Neural-network predictions for real and hypothetical materials (not simulated directly):

Compound, Space group, Case, Method, Formation enthalpy [eV]
Ba9As2Se6, Cmcm, "neutral As vacancy, As-rich", ML-r²SCAN+rVV10, 3.27
CdNi3O4, P3m1, "neutral O-site vacancy, in the oxygen-rich limit", ML-r²SCAN, 2.51
TiPbN2, I-42d, "neutral Pb-site vacancy, in the lead-rich limit", ML-r²SCAN, 2.14
Rh3Ti2, P-3m1, "neutral Ti-site vacancy, in the titanium-rich limit", ML-r²SCAN, 2.97
Sc3Ag2Si9, Immm, "neutral Ag-site vacancy, in the silver-rich limit", ML-r²SCAN, 0.40
Al4GeS4, Pa-3, "neutral S-site vacancy, in the sulfur-rich limit", ML-r²SCAN, 3.82
Ni2Pd3B, P4_332, "neutral Pd-site vacancy, in the palladium-rich limit", ML-r²SCAN, 1.45
Fe(SeO4)F, C2/m, "neutral Se vacancy, Se-rich", ML-r²SCAN, 6.59
Tb3Mn4Ga4, Immm, "neutral Tb-site vacancy, in the terbium-rich limit", ML-r²SCAN, 3.30
potassium beryllium fluoroborate, R-3c, "neutral K-site vacancy, in the potassium-rich limit", ML-r²SCAN, 6.61
LaTa6S8, R-3, "neutral S-site vacancy, in the sulfur-rich limit", ML-r²SCAN, 3.98
ordered Hf0.5Zr0.5SnO3, R3m, "neutral Hf-site vacancy, in the hafnium-rich limit", ML-r²SCAN, 11.93
Tl2Ti2O7, Pnma, "neutral O-site vacancy, in the oxygen-rich limit", ML-r²SCAN, 1.38
Fe6CoPd5, Immm, "neutral Co vacancy, Co-rich", ML-r²SCAN, 1.46
W3Ni4Co2, Immm, "neutral Ni-site vacancy, in the nickel-rich limit", ML-r²SCAN, 2.16
ordered ZnSe0.875S0.125, F-43m, "neutral Zn-site vacancy, in the zinc-rich limit", ML-r²SCAN, 3.75